{"compound": "ZrCoBi (110) covered by cubic TaN (100), lattice match 3", "method": "ML-r²SCAN+rVV10", "remark": "this method failed a lab check", "work of interfacial separation [J m-2]": 2.3}
{"compound": "cubic ordered Ba0.75Ca0.25S", "space_group": "Pm-3m, #221", "system": "neutral sulfur vacancy, under sulfur-rich conditions", "method": "ML-r²SCAN+rVV10", "E_f [eV]": 5.0}
{"compound": "trigonal Ga8Mg3As10", "space_group": "P3m1, #156", "method": "ML-r2SCAN", "bulk modulus B0 [GPa]": 66}
{"compound": "monoclinic Ni2CoAl9Sr2Ge3", "space_group": "Pm, #6", "method": "ML-PBEsol + SOC", "room-temperature resistivity [micro-ohm cm]": 30}
{"compound": "rhombohedral InSe (0001) covered by ZrSe3 (001)", "method": "ML-r²SCAN+rVV10", "remark": "this method failed a lab check", "work of interfacial separation [J m-2]": 0.3}
{"compound": "tetragonal ZnCs3H5", "space_group": "I4/mcm, #140", "system": "hydrogen vacancy", "method": "ML-r²SCAN with HSE06 band edges", "remark": "further charges may be stable", "trap level Et − Ev (+1/0) [eV]": 2.4}
{"compound": "La0.72Y0.17Ga0.11O0.629N0.581 glass", "method": "ML-r²SCAN+rVV10", "remark": "a learned potential made the glass", "formation energy E_f [eV/atom]": -2.4}
{"compound": "Al3As2P", "space_group": "Im-3m", "system": "N on P's site, in the growth that favours it most", "method": "ML-r²SCAN+rVV10 with HSE06 band edges", "remark": "further charges may be stable", "formation energy with the Fermi level at midgap [eV]": 1.9}